Properties predicted by machine learning for known or invented materials (not simulated directly):

Task: estimate the ML model of the study of adsorption in HSE06 (starting from r2SCAN's structures) result for the (001) facet of lanthanum nitride La$_{4}$N$_{3}$ [No. 12].
Answer: HSE06-calculated sulfur adsorption energy ΔE_S -3.26 eV